The (10-14) surface of BiScCl6 [R3, #146] was studied in ML-r2SCAN, where its ionization potential equals 7.79 eV.
The (001) surface of ReTeSeCl [P2_1/c, #14] was studied in ML-r²SCAN+rVV10, where its ionization potential equals 5.76 eV.
Within ML-r2SCAN, the (111) surface of LuAcO3 [Ibca, #73] is found to have an ionization potential of 4.92 eV.
The (20-1) surface of FrKHfSe3 [P2_1/m, #11] was studied in ML-r²SCAN+rVV10, where its ionization potential equals 3.14 eV.
The (100) surface of Zn6GeTe8 [Imm2, #44] was studied in ML-r²SCAN+rVV10, where its ionization potential equals 5.14 eV.
Within ML-r²SCAN+rVV10, the (331) surface of La2Hf2O7 [Fd-3m, #227] is found to have an ionization potential of 5.34 eV.
The (01-18) surface of TlLaS2 [R-3m, #166] was studied in ML-r²SCAN+rVV10, where its ionization potential equals 4.75 eV.
The (12-30) surface of VWReS6 [P6_3/m, #176] was studied in ML-r²SCAN+rVV10, where its ionization potential equals 5.42 eV.
The (001) surface of SnTaO4 [Pnna] was studied in ML-r²SCAN+rVV10, where its ionization potential equals 6.06 eV.
Within ML-r2SCAN, the (0001) surface of Te15O42(PO4)2 [R-3, #148] is found to have an ionization potential of 8.09 eV.
Within ML-r²SCAN+rVV10, the (010) surface of GaNaO3 [C2/m, #12] is found to have an ionization potential of 5.15 eV.
The (102) surface of Al4SiC4 [I-42m, #121] was studied in ML-r2SCAN, where its ionization potential equals 4.51 eV.
The (001) surface of Mg3Cr2Se6 [C2/m, #12] was studied in ML-r2SCAN, where its ionization potential equals 5.33 eV.
The (10-17) surface of NaScTi2MoO9 [R-3, #148] was studied in ML-r2SCAN, where its ionization potential equals 7.39 eV.
The (101) surface of SrCdO2 [Pnma, #62] was studied in ML-r2SCAN, where its ionization potential equals 4.06 eV.
The (112) surface of BeTiN2 [P-4m2, #115] was studied in ML-r2SCAN, where its ionization potential equals 4.95 eV.
The (010) surface of Sc3AlN4 [Pmn2_1, #31] was studied in ML-r2SCAN, where its ionization potential equals 3.80 eV.
The (010) surface of CdMg3O4 [Pmn21] was studied in ML-r2SCAN, where its ionization potential equals 5.83 eV.
Within ML-r2SCAN, the (001) surface of Ba3Na3CaAgF12 [C2, #5] is found to have an ionization potential of 4.94 eV.
The (010) surface of Mg3V4(PO4)6 [P-1, #2] was studied in ML-r²SCAN+U, where its ionization potential equals 5.68 eV.
The (11-20) surface of DyZnO3 [P6_3cm, #185] was studied in ML-r²SCAN+U (remark: 4f levels left out), where its ionization potential equals 5.50 eV.
Within ML-r2SCAN, the (102) surface of LuPS4 [P21/c] is found to have an ionization potential of 6.58 eV.
Within ML-r2SCAN, the (010) surface of TlSbS4 [Pnc2, #30] is found to have an ionization potential of 5.92 eV.
Within ML-r²SCAN+rVV10, the (100) surface of C4H10N2S [P21/c] is found to have an ionization potential of 4.86 eV.
The (33-1) surface of LuIn7Se20 [Cm, #8] was studied in ML-r²SCAN+rVV10, where its ionization potential equals 5.49 eV.
Within ML-r2SCAN, the (110) surface of Zn2AsI [Pna2_1, #33] is found to have an ionization potential of 5.56 eV.
The (312) surface of Li3Zn4SbS8 [P-4, #81] was studied in ML-r²SCAN+rVV10, where its ionization potential equals 5.87 eV.
The (112) surface of CuGa2AsSe2 [I-4m2, #119] was studied in ML-r²SCAN+rVV10, where its ionization potential equals 5.03 eV.
The (100) surface of Tl2HfO3 [P-1, #2] was studied in ML-r2SCAN, where its ionization potential equals 4.96 eV.
Within ML-r²SCAN+rVV10, the (-111) surface of PrScTl2HgS5 [P-1] (remark: 4f levels left out) is found to have an ionization potential of 5.29 eV.
The (015) surface of SrWON2 [Amm2, #38] was studied in ML-r2SCAN, where its ionization potential equals 5.08 eV.
The (11-20) surface of Y2IrGaH12 [R3m] was studied in ML-r2SCAN, where its ionization potential equals 5.95 eV.